Estimates, from a fitted model

For each compound: ML-estimated thermal expansion coefficient [10⁻⁶/K]; ML-estimated temperature of fusion [kelvin]
HfInAuC | 10.1 1699
Ga3Ta3SeO15 | 5.1 1522